According to ML-r²SCAN shifted to the HSE06 gap, Ba2BN2F (space group #62) has a RI (long-wavelength limit) of 1.93. According to ML-r²SCAN+U shifted to the HSE06 gap, KBaCe2(CS3)4F (space group #194) has a RI (long-wavelength limit) of 2.02. According to ML-r²SCAN+rVV10 shifted to the HSE06 gap, V4SeS7F4 (space group #60) has a RI (long-wavelength limit) of 2.88. At the ML-r²SCAN shifted to the HSE06 gap level, KSrGeNbO6 (space group #216) shows a RI (long-wavelength limit) of 2.08. At the ML-r²SCAN+rVV10 shifted to the HSE06 gap level, CsTlPdBr4 (space group #47) shows a RI (long-wavelength limit) of 1.95. At the ML-r²SCAN shifted to the HSE06 gap level, KAu2GeS3 (space group #2) shows a RI (long-wavelength limit) of 2.41. According to ML-r²SCAN shifted to the HSE06 gap, Cs2PoTeO6 (space group Fm-3m) has a RI (long-wavelength limit) of 2.24. According to ML-r²SCAN+U shifted to the HSE06 gap, CuBe4CoO6 (space group #160) has a RI (long-wavelength limit) of 1.96. According to ML-r²SCAN+rVV10 shifted to the HSE06 gap, ZrSnSiO6 (space group #14) has a RI (long-wavelength limit) of 1.93. According to ML-r²SCAN+U shifted to the HSE06 gap, BaMg3(CO3)4 (space group R32) has a RI (long-wavelength limit) of 1.64. At the ML-r²SCAN+U shifted to the HSE06 gap level, BaNiVO4 (space group C2221) shows a RI (long-wavelength limit) of 2.10. At the ML-r²SCAN+U shifted to the HSE06 gap level, Li3MnF6 (space group #1) shows a RI (long-wavelength limit) of 1.473. According to ML-r²SCAN+U shifted to the HSE06 gap, NaCrTiO4 (space group Imma) has a RI (long-wavelength limit) of 2.04. At the ML-r²SCAN+rVV10 shifted to the HSE06 gap level, LaYGeCl2 (space group #1) shows a RI (long-wavelength limit) of 3.34. At the ML-r²SCAN+rVV10 shifted to the HSE06 gap level, In2TeI4 (space group #87) shows a RI (long-wavelength limit) of 2.34. At the ML-r²SCAN+rVV10 shifted to the HSE06 gap level, FrLaSe2 (space group #166) shows a RI (long-wavelength limit) of 2.25.